Estimates from a network trained on simulations for possibly hypothetical materials

[ML-r2SCAN+U] CoMgO3 [C2/c], absolute temperature 300 K: median lifetime (heat carriers) = 14 ps
[ML-r2SCAN+rVV10] tetragonal Ba2OTe(001) covered by orthorhombic BaGeO3(001): shortest distance across = 2.8 Å